TlAgThCl6 (P-31c), (10-10) surface / ML-DFT (r2SCAN) / surface energy γ 0.11 J m⁻²
amorphous GeO<sub>2</sub>-P<sub>2</sub>O<sub>5</sub>-ZnO (28.7 mol% ZnO and 14.9 mol% P<sub>2</sub>O<sub>5</sub>, balance GeO<sub>2</sub>) / ML-r2SCAN+rVV10 (remark: a learned potential made the glass) / Young modulus 55 GPa
Cd<sub>3</sub>TeSe<sub>2</sub> (Fdd2) / ML-HSEsol / high-frequency relative permittivity 6.51
PdZn<sub>2</sub>O<sub>4</sub> (P4<sub>1</sub>22) / ML-hybrid DFT (HSE06) / predicted band gap 2.76 eV
magnesium silicon phosphide (P-4m2), P on the Mg site, at the allowed chemical potentials that minimize its formation energy / ML-r2SCAN+rVV10 with HSE06 band edges (remark: further charges may be stable) / defect formation energy at mid-gap 1.43 eV
hexagonal VB<sub>2</sub> (10-11)/cubic SrTiO<sub>3</sub> (110) / ML-r2SCAN+rVV10 (remark: this method failed a lab check) / ideal work of separation 1.22 J m⁻²
SnAuYTe<sub>3</sub> (P2<sub>1</sub>/m) / ML-DFT (r2SCAN) / hole effective mass 0.43 m0
film of W<sub>3</sub>Sn on a-SiO<sub>2</sub> / ML-DFT (r2SCAN) (remark: a learned potential made the glass) / unrelaxed W<sub>sep</sub> 0.24 J m⁻²
AlPd<sub>5</sub>Ge (P4/mmm) / ML-DFT (r2SCAN) / bulk modulus 168 GPa
AlP<sub>1−x</sub>Sb<sub>x</sub> (x = 0.375)/In<sub>0.5625</sub>Ga<sub>0.4375</sub>As<sub>0.1875</sub>P<sub>0.8125</sub> interface on a (110) Al<sub>0.9375</sub>Ga<sub>0.0625</sub>P<sub>0.75</sub>Sb<sub>0.25</sub> substrate / ML-HSE06 + spin-orbit coupling (remark: this method failed a lab check) / conduction band offset E<sub>c</sub>(In<sub>0.5625</sub>Ga<sub>0.4375</sub>As<sub>0.1875</sub>P<sub>0.8125</sub>) − E<sub>c</sub>(AlP<sub>0.625</sub>Sb<sub>0.375</sub>) 0.18 eV
Ag2WO2F4 (Pbcn) / ML-DFT (r2SCAN) / hole effective mass 4.9 m0
Ti<sub>2</sub>SiAl<sub>4</sub>Ge(011) surface (Cmmm) / ML-DFT (PBEsol) / E<sub>vac</sub> − E<sub>F</sub> 4.24 eV
ZnIrRuNb (Pmmm) / ML-DFT (r2SCAN) / shear modulus 106 GPa
Ca<sub>3</sub>BN<sub>3</sub> (P4/mmm), Be at the B position / ML-r2SCAN with HSE06 band edges (remark: further charges may be stable) / ε(0/-) − E<sub>v</sub> 0.04 eV
AlNaK<sub>2</sub>As<sub>2</sub>(010) surface (Ibam) / ML-DFT (r2SCAN) / ionization potential 2.04 eV
PbTiO<sub>3</sub>/CaZrO<sub>3</sub> interface on a (001) GdScO<sub>3</sub> substrate / an ML model of a dielectric-dependent hybrid + spin-orbit coupling (remark: this method failed a lab check) / conduction band offset E<sub>c</sub>(CaZrO<sub>3</sub>) − E<sub>c</sub>(PbTiO<sub>3</sub>) 2.31 eV
ScNiSi/AlGaN<sub>2</sub> (000-1) contact / ML-r2SCAN with HSE06 band edges (remark: this method failed a lab check) / Schottky barrier to the conduction band 1.86 eV
amorphous Y<sub>2</sub>O<sub>3</sub>-doped Ta<sub>2</sub>O<sub>5</sub> (12 mol% Y<sub>2</sub>O<sub>3</sub>) / ML-DFT (r2SCAN) (remark: a learned potential made the glass) / total dielectric constant (electronic + ionic) 18.8
VScCu<sub>2</sub>O<sub>6</sub> (R3) / ML-r2SCAN+U and HSE06 / static ε<sub>r</sub> 31.7
Zr<sub>5</sub>ThN<sub>5</sub> (P1) / ML-revTPSS / predicted band gap 0.00 eV
PtCoO<sub>2</sub>/GaN (10-10) contact / ML-r2SCAN with HSE06 band edges (remark: this method failed a lab check) / Schottky barrier to the conduction band 1.47 eV
amorphous Te<sub>55</sub>Sb<sub>35</sub>Se<sub>10</sub> / ML-r2SCAN+rVV10 (remark: a learned potential made the glass) / per-atom formation energy -0.01 eV per atom
β-Al<sub>x</sub>In<sub>1−x</sub>GaO<sub>3</sub> (x = 0.5)/β-(Al<sub>x</sub>Ga<sub>1−x</sub>)<sub>2</sub>O<sub>3</sub> (x = 0.75) interface on a (010) β-Al<sub>0.25</sub>Ga<sub>1.75</sub>O<sub>3</sub> substrate / an ML model of a dielectric-dependent hybrid + spin-orbit coupling (remark: this method failed a lab check) / conduction band offset E<sub>c</sub>(β-Al<sub>1.5</sub>Ga<sub>0.5</sub>O<sub>3</sub>) − E<sub>c</sub>(β-Al<sub>0.5</sub>In<sub>0.5</sub>GaO<sub>3</sub>) 1.65 eV
TiMgLaO (P4/nmm) / ML-DFT (r2SCAN) / bulk modulus 71 GPa
Sn<sub>24</sub>Mg<sub>8</sub>H<sub>31</sub>NO<sub>16</sub> (Fdd2) / ML-r2SCAN+rVV10 / hole effective mass 1.42 m0
Ta (110)–fluorite-structured BaF<sub>2</sub> (111) interface / ML-r2SCAN+rVV10 (remark: this method failed a lab check) / ideal work of separation 0.71 J m⁻²
YV<sub>4</sub>ON<sub>4</sub>(001) surface (C2/m) / ML-DFT (PBEsol) / E<sub>vac</sub> − E<sub>F</sub> 2.84 eV
Ba2Na3EuCo3H18 (I4/mmm) / ML-r2SCAN, quasi-harmonic to first order / mean linear thermal expansion coefficient at room temperature from r2SCAN 22.6 ×10⁻⁶ K⁻¹
NaSr2Au4 (P-1), (2-13) surface / ML-DFT (r2SCAN) / surface energy γ 0.53 J m⁻²
Ca2Mg2Zn3Ru3Au2 (P4332), (221) surface / ML-DFT (r2SCAN) / surface energy γ 1.28 J m⁻²
Sc2CrIr2NiAl2 (P-4m2) / ML-DFT (r2SCAN) / predicted band gap 0.00 eV
ZrTa<sub>3</sub>H<sub>4</sub>S<sub>2</sub> (P3m1) / ML-DFT (PBEsol) / shear modulus 67 GPa